Estimates only: a machine-learned model predicted what each named method would give, and no value below is a calculation or measurement. Some random noise has been added.

In ML-estimated HSE06 hybrid DFT, the association energy (neutral pair from neutral constituents, positive means attraction) associated with F on Ge's site next to interstitial Zn in zinc-blende SiGe (F-43m, an ordered alloy) is 3.4 eV.
The ML-estimated HSE06 hybrid DFT result for the pairwise binding energy of one H atom adsorbed on the sheet immediately neighbouring a single Mg atom replacing W in WS₂ monolayer (remark: all defects neutral) is 2.1 eV.
Within ML-estimated HSE06 hybrid DFT, the binding energy for neutral defects (energy released on pairing) for the Ru-P pair (Ruᵢ–P(C)) in zinc-blende silicon carbide comes to 1.0 eV.
The short answer is that the ML-estimated r²SCAN+rVV10 interfacial work of separation (both surfaces relaxed, impurity retained by the one that binds it more strongly) for the Re(0001)/HfO₂(101) (tetragonal zirconia structure) stack with F at a coverage of 0.43 ML between the layers (remark: this method failed a lab check: a work of adhesion's change between two substrates) is 1.65 J/m^2.
The ML-estimated r2SCAN meta-GGA number for the work of separation after relaxation of Pd(001) bonded to CdF₂(111) (fluorite structure) with a sheet density of 4.0e14 Cl atoms per cm² in between (remark: not checked against measurements) is 0.1 J/m^2.
Estimated E_bind (neutral defects, isolated defects minus complex) for Zn-site Si neighboring Cr in an interstitial position in monoclinic InGaZnO4 (P2/m, long-range-ordered alloy) (ML-estimated HSE06 hybrid DFT): -0.69 eV.
The ML-estimated r2SCAN meta-GGA number for the relaxed separation work of Co(0001)/HfO₂(001) (tetragonal zirconia structure) with Mn at an areal density of 10.2 nm^-2 between film and substrate (remark: not checked against measurements) is 1.8 J/m^2.
Next is the (S_i + W_Si) complex in zinc-blende Si0.5Ge0.5 (ordered alloy), where ML-estimated HSE06 hybrid DFT puts the Eb (positive means attraction) for neutral pair from neutral constituents at about 1.7 eV.
For Na substituting for Ga next to Mo substituting for Ga in zinc-blende gallium arsenide (F-43m, cubic), the ML-estimated HSE06 hybrid DFT binding energy (positive if they attract) (between neutral defects) is 0.6 eV.
Method: ML-estimated r2SCAN meta-GGA; property: bulk-to-interface segregation energy; structure: an interstitial Li atom at the interface of Yb on Si(110) (remark: an idealized interface); value: -0.71 eV.
In this work, the E<sub>bind</sub> (energy cost of separating the pair) for neutral defects for the Fe<sub>i</sub>–Fe<sub>i</sub> pair in monoclinic ZrO<sub>2</sub> at the ML-estimated HSE06 hybrid DFT level is 0.4 eV.
For the work of adhesion (energy per area to part the interface into relaxed surfaces, leaving the impurity where the energy is lower) for a film of Sn(100) on LiNbO₃(112̄0) (lithium niobate structure) with F at 1.08 monolayer coverage at the interface (remark: not checked against measurements), the ML-estimated r2SCAN meta-GGA value is about 1.09 J/m^2.
Turning to a layer of Mo(110) on a substrate of Y₂O₃(110) (bixbyite structure) with 0.42 ML of Mn sandwiched between them (remark: not checked against measurements), the ML-estimated r2SCAN meta-GGA work of separation amounts to about 2.2 J/m^2.
